These calculated values have been blurred a little, so none is exact

[approximate HSE06] α-Al2O3, V_Al defect adjacent to F substituting for O (remark: v_Al can rearrange into a lower defect): fixed-charge binding energy (q = -2) = 1.78 eV
[approximate HSE06] monoclinic Ga2O3, Fe-on-Ga substitution paired with the C-on-O substitution at nearest-neighbour distance: complex binding energy for total charge +3 = 0.44 eV
[approximate HSE06] tetragonal SrTiO3, first-neighbour pair formed by the Ti vacancy and a vacancy left by a missing O atom (remark: sensitive to the host's soft mode; the perfect host can distort, which the reference lacks; the host may rearrange around v_O–v_Ti(+1)): (+1/-2) level measured from the valence band maximum = 1.33 eV
[approximate r2SCAN] Si (Fd-3m), Sb hopping via vacancies, diamond-cubic, on Si's site, paired with a vacancy of Si, charge -1: migration barrier (in all three dimensions) = 1.41 eV
[approximate HSE06] α-quartz SiO2 (P3221), extra F atom between lattice sites adjacent to a single P atom replacing Si (remark: the host may rearrange around P_Si–F_i(-2); F_i can rearrange into a lower defect): charge-conserving binding energy for P_Si(-1) + F_i(-1) → P_Si–F_i(-2) = 0 eV
[approximate HSE06] zinc-blende ZnS, Al_Zn-Cl_S complex (remark: Al_Zn–Cl_S(+2) is lower with its parts further apart): binding energy (Fermi level at the valence band's top) = -0.67 eV
[approximate HSE06] 4H-SiC, C in place of one Si atom next to a H_i interstitial: binding energy with the Fermi level at the conduction band's bottom = 1.37 eV
[approximate r2SCAN] rhombohedral LaAlO3, Cl_O–V_O pair carrying total charge +1 (remark: The final single points moved r2SCAN's barrier by +0.20 eV, so it depends on the k-points, or on which electronic state a run finds): diffusion barrier (at least along [1 1 0]) = 3.23 eV
[approximate HSE06] ZrSiO4 (I41/amd), N substituting for O next to Y on the Zr site: binding energy (positive if they attract) (Fermi level at mid-gap) = -0.8 eV
[approximate HSE06] zinc-blende GaAs, V_Ga-H_i complex (remark: v_Ga–H_i can rearrange into a lower defect; v_Ga can rearrange into a lower defect): complex binding energy with E_F at mid-gap = 2.03 eV
[approximate HSE06] bulk hexagonal BN, 1NN complex of the C-on-B substitution with a vacancy on the B sublattice: transition level above valence band (-1/-2) = 3.94 eV
[approximate HSE06] monoclinic ZrO2 (P21/c), Nb at a site normally held by Zr directly beside one Ga atom in place of a host Zr atom: binding energy with pair and constituents neutral = 3.69 eV
[approximate HSE06] monoclinic HfO2 (P21/c), Lu_Hf substitutional defect and F at an interstitial site side by side (remark: Lu_Hf–F_i(0) can rearrange into a lower defect; the host may rearrange around Lu_Hf–F_i(0); Lu_Hf–F_i can rearrange into a lower defect; F_i(+1) can rearrange into a lower defect; F_i can rearrange into a lower defect): binding energy of the complex formed via Lu_Hf(-1) + F_i(+1) → Lu_Hf–F_i(0) = 0.73 eV
[approximate HSE06] Ge-I, In at a Ge site paired with the Ge vacancy: energy gain upon In_Ge(-1) + v_Ge(-1) → In_Ge–v_Ge(-2) = 0.83 eV
[approximate HSE06] wurtzite GaN (P63mc), Ca_Ga-V_Ga pair (remark: Ca_Ga–v_Ga(-4) may not be converged; Ca_Ga–v_Ga can rearrange into a lower defect): pair binding energy (Ca_Ga(-1) + v_Ga(-3) → Ca_Ga–v_Ga(-4)) = -0.93 eV
[approximate r2SCAN] SiGe (F-43m), -1 state of the H interstitial, ordered zinc-blende: diffusion barrier (in all three dimensions) = 1.02 eV